Estimates, from a fitted model

# ML-estimated thermal conductivity [W m⁻¹ K⁻¹]; ML-estimated formation enthalpy [eV/atom]; ML-estimated tensile modulus [gigapascals]
Zr2TiH12 | 6.8 -0.28 120
WI2 | 1.88 -0.20 28
CeBe0.12Zn0.68Sb2 | 1.32 -0.81 80
FeP0.8Sb3.2 | 2.56 -0.12 150
Zn0.3Be0.7Se | 11.8 -0.91 110
KScMo2O8 | 2.77 -2.48 46
NiBr | 10.9 -0.46 36
ScMnAs | 4.88 -0.94 150